Surrogate-model predictions

ML-predicted HSE06 predicts that a vacant Si site with the Na interstitial as its nearest neighbour in Si-I has an energy released by the reaction v_Si(-1) + Na_i(+1) → v_Si–Na_i(0) of 1.02 eV.
ML-HSE06 gives the Be interstitial as a nearest neighbour of an empty Ga lattice site in wurtzite GaN in P63mc a binding energy of the complex formed via v_Ga(-2) + Be_i(+2) → v_Ga–Be_i(0) of 4.72 eV.
estimated HSE06 predicts that P replacing a Zn atom beside Fe at a Zn site in zinc-blende ZnTe (remark: shallow levels aren't counted) has a ε(+1/-1) referenced to the valence band edge of 1.2 eV.
surrogate HSE06 gives the first-neighbour pair formed by the Se-on-S substitution and one S atom in an interstitial position in 2H-MoS2 (remark: shallow levels aren't counted) a ε(+2/0) − E_V of 0.22 eV.
estimated HSE06 predicts that F on the O sublattice adjacent to I occupying one O site in rock-salt MgO has a binding energy (positive if they attract) (F_O(+1) + I_O(-1) → F_O–I_O(0)) of 1.01 eV.
ML-HSE06 gives interstitial beryllium beside an extra, interstitial beryllium atom in orthorhombic Si2N2O (remark: shallow levels aren't counted) a transition level for +4/+2 relative to the VBM of 2.23 eV.
ML-estimated HSE06 predicts that an In_Y substitution next to substitutional selenium on the oxygen sublattice in cubic Y2O3 in Ia-3 (remark: shallow levels aren't counted) has a +4/+2 thermodynamic level (from VBM) of 0.53 eV.
estimated HSE06 gives the B_In-Mn_In pair in In0.5Ga0.5As, with In and Ga in alternate (001) planes (the real alloy is mostly random) (remark: shallow levels aren't counted) a ε(0/-1) referenced to the valence band edge of 0.18 eV.
ML-HSE06 predicts that the first-neighbour pair formed by S on the C sublattice and an interstitial Fe atom in 4H-SiC (remark: shallow levels aren't counted) has a transition level above valence band (+2/+1) of 2.25 eV.
ML-estimated r2SCAN gives vacancy-mediated Bi diffusion in NiSi in Pnma (orthorhombic, on Si's site, paired with a vacancy of Si) a migration barrier of 1.91 eV.
estimated HSE06 predicts that Zr in place of one Si atom beside Li on the Si site in β-Si3N4 (remark: shallow levels aren't counted) has an energy of the 0/-1 transition above the valence band top of 0.82 eV.
ML-predicted HSE06 predicts that a Ga atom occupying a Hf site next to Sc substituting for Hf in HfZrO4 in Pc (an ordered alloy) has a binding energy (positive if they attract) (Ga_Hf(+1) + Sc_Hf(0) → Ga_Hf–Sc_Hf(+1)) of 0.88 eV.
ML-HSE06 predicts that Mg on Sn's site next to P on Sn's site in rutile SnO2 in P42/mnm (remark: shallow levels aren't counted) has a ε(+2/+1) above the valence band maximum of 0.15 eV.
estimated HSE06 predicts that substitutional Mg on the Si sublattice paired with Y on the Si site in α-quartz SiO2 in P3221 has an energy gain upon Mg_Si(0) + Y_Si(0) → Mg_Si–Y_Si(0) of 2.99 eV.
ML-predicted HSE06 gives the +2 state of Cr on interstitial sites in Cu2O in Pn-3m (cuprite) a diffusion barrier of 0.66 eV.
estimated HSE06 gives the B_Hf-H_i pair in monoclinic HfO2 a binding energy of the pair in charge state -2 of 1.16 eV.